Surrogate-model predictions

The Mo_Ga–Liᵢ pair in zinc blende gallium arsenide was studied in ML-HSE06, where its association energy (positive means attraction) for Mo_Ga (q = 0) + Liᵢ (q = +1) ⇌ (Mo_Ga–Liᵢ) (q = +1) equals 0.17 eV.
The S_O–Zn_Sn pair in alpha-tin monoxide [No. 129] was studied in surrogate HSE06, where its association energy (positive means attraction) for S_O (q = 0) + Zn_Sn (q = -1) ⇌ (S_O–Zn_Sn) (q = -1) equals 0.27 eV.
Within ML-predicted HSE06, the In_Ga–Se_P pair in cubic gallium phosphide is found to have an association energy (positive means attraction) for In_Ga (q = 0) + Se_P (q = +1) ⇌ (In_Ga–Se_P) (q = +1) of 0.03 eV.
Within ML-estimated HSE06, Ca on In's site next to Ca on In's site in bixbyite In2O3 [Ia-3] is found to have an association energy (positive means attraction) for neutral pair from neutral constituents of 0.9 eV.
The As_Hf–Oᵢ pair in m-hafnium oxide was studied in ML-predicted HSE06, where its association energy (positive means attraction) for As_Hf (q = -1) + Oᵢ (q = -2) ⇌ (As_Hf–Oᵢ) (q = -3) equals 0.22 eV.
Within ML-HSE06, the F_O–Zr_O pair in monoclinic zirconia [No. 14] is found to have an association energy (positive means attraction) for F_O (q = +1) + Zr_O (q = +2) ⇌ (F_O–Zr_O) (q = +3) of 0.04 eV.
The Li_Zn–Hᵢ pair in cubic zinc telluride was studied in estimated HSE06, where its association energy (positive means attraction) for Fermi level in the middle of the gap equals 0.71 eV.
Within estimated HSE06, Ti on Ge's site next to interstitial C in α-quartz GeO2 [P3121] is found to have an association energy (positive means attraction) for Ti_Ge (q = 0) + Cᵢ (q = 0) ⇌ (Ti_Ge–Cᵢ) (q = 0) of 0.65 eV.
Within ML-HSE06, Sc on Zn's site next to interstitial N in zinc-blende ZnSe [F-43m] is found to have an association energy (positive means attraction) for Sc_Zn (q = +1) + Nᵢ (q = +1) ⇌ (Sc_Zn–Nᵢ) (q = +2) of -0.12 eV.
The Cl_C–S_Si pair in 4H-silicon carbide [No. 186] was studied in surrogate HSE06, where its association energy (positive means attraction) for Cl_C (q = +1) + S_Si (q = 0) ⇌ (Cl_C–S_Si) (q = +1) equals 2.34 eV.
The Vac_O–Crᵢ pair in β-gallium oxide was studied in estimated HSE06, where its association energy (positive means attraction) for Fermi level at the conduction band minimum equals 0.75 eV.
Within ML-HSE06, As on Ga's site next to B on Ga's site in wurtzite GaN [P63mc] is found to have an association energy (positive means attraction) for As_Ga (q = +2) + B_Ga (q = 0) ⇌ (As_Ga–B_Ga) (q = +2) of 0.21 eV.
Interstitial F next to interstitial Na in wurtzite ZnO [P63mc] was studied in ML-predicted HSE06, where its association energy (positive means attraction) for neutral pair from neutral constituents equals 2.72 eV.
The O_N–Coᵢ pair in hexagonal boron nitride was studied in ML-HSE06, where its association energy (positive means attraction) for O_N (q = +1) + Coᵢ (q = +2) ⇌ (O_N–Coᵢ) (q = +3) equals -2.96 eV.
Within surrogate HSE06, the Coᵢ–Siᵢ pair in diamond cubic silicon [No. 227] is found to have an association energy (positive means attraction) for Coᵢ (q = 0) + Siᵢ (q = -1) ⇌ (Coᵢ–Siᵢ) (q = -1) of 1.71 eV.
The Hᵢ–Kᵢ pair in quartz (silica) [No. 154] was studied in surrogate HSE06, where its association energy (positive means attraction) for neutral pair from neutral constituents equals 4.64 eV.
Within surrogate HSE06, the Lu_Zr–Y_Zr pair in HfZrO₄ (HZO) [No. 7] (ordered alloy) is found to have an association energy (positive means attraction) for Lu_Zr (q = 0) + Y_Zr (q = 0) ⇌ (Lu_Zr–Y_Zr) (q = 0) of 0.74 eV.
Within ML-estimated HSE06, the Br_Te–Cl_Te pair in sphalerite-type cadmium telluride is found to have an association energy (positive means attraction) for Br_Te (q = +1) + Cl_Te (q = +1) + 2 e⁻ ⇌ (Br_Te–Cl_Te) (q = 0) of 0.1 eV.
The Vac_Al–Mnᵢ pair in rhombohedral perovskite lanthanum aluminate was studied in ML-estimated HSE06, where its association energy (positive means attraction) for Vac_Al (q = -1) + Mnᵢ (q = +3) ⇌ (Vac_Al–Mnᵢ) (q = +2) equals 4.09 eV.
The C_La–S_O pair in A-lanthanum oxide was studied in ML-HSE06, where its association energy (positive means attraction) for Fermi level in the middle of the gap equals 1.92 eV.
Within ML-HSE06, the Al_Ga–B_In pair in InGaZnO₄ (IGZO) [No. 10] (ordered alloy) is found to have an association energy (positive means attraction) for Al_Ga (q = 0) + B_In (q = +1) ⇌ (Al_Ga–B_In) (q = +1) of 0.04 eV.
The Mn_Al–W_Al pair in wurtzite aluminum nitride [No. 186] was studied in ML-estimated HSE06, where its association energy (positive means attraction) for Mn_Al (q = -1) + W_Al (q = +1) ⇌ (Mn_Al–W_Al) (q = 0) equals 0.8 eV.
The Cu_Y–Mnᵢ pair in cubic yttrium oxide [No. 206] was studied in estimated HSE06, where its association energy (positive means attraction) for Cu_Y (q = -2) + Mnᵢ (q = +1) ⇌ (Cu_Y–Mnᵢ) (q = -1) equals 1.84 eV.
The Mg_Sn–Zn_Sn pair in cassiterite (tin dioxide) was studied in ML-predicted HSE06, where its association energy (positive means attraction) for Mg_Sn (q = 0) + Zn_Sn (q = 0) ⇌ (Mg_Sn–Zn_Sn) (q = 0) equals 1.54 eV.
Within ML-predicted HSE06, Fe on Mg's site next to Sc on Mg's site in MgO [Fm-3m] is found to have an association energy (positive means attraction) for Fe_Mg (q = -1) + Sc_Mg (q = +1) ⇌ (Fe_Mg–Sc_Mg) (q = 0) of 0.63 eV.
Within estimated HSE06, the C_O–Coᵢ pair in theta-alumina is found to have an association energy (positive means attraction) for C_O (q = +3) + Coᵢ (q = +2) ⇌ (C_O–Coᵢ) (q = +5) of -1.72 eV.
Within ML-predicted HSE06, the Vac_Ge–Feᵢ pair in germanium-I is found to have an association energy (positive means attraction) for Vac_Ge (q = -2) + Feᵢ (q = 0) ⇌ (Vac_Ge–Feᵢ) (q = -2) of 1.76 eV.
Within surrogate HSE06, C on O's site next to N on O's site in HfSiO4 [I41/amd] is found to have an association energy (positive means attraction) for neutral pair from neutral constituents of 2.38 eV.
Within ML-predicted HSE06, the Cd_Si–Zr_Si pair in β-silicon nitride is found to have an association energy (positive means attraction) for Cd_Si (q = -2) + Zr_Si (q = 0) ⇌ (Cd_Si–Zr_Si) (q = -2) of 0.14 eV.
The Cl_S–Si_S pair in 2H-molybdenum disulfide was studied in ML-estimated HSE06, where its association energy (positive means attraction) for Cl_S (q = +1) + Si_S (q = -1) ⇌ (Cl_S–Si_S) (q = 0) equals 0.58 eV.
Ga on Be's site next to interstitial vanadium (V, which isn't a vacancy) in wurtzite BeO [P63mc] was studied in estimated HSE06, where its association energy (positive means attraction) for Ga_Be (q = -1) + vanadiumᵢ (q = -1) ⇌ (Ga_Be–vanadiumᵢ) (q = -2) equals 1.95 eV.
Sb on C's site next to a vacancy of C in C [Fd-3m] was studied in estimated HSE06, where its association energy (positive means attraction) for Sb_C (q = +1) + Vac_C (q = -2) ⇌ (Sb_C–Vac_C) (q = -1) equals 11.6 eV.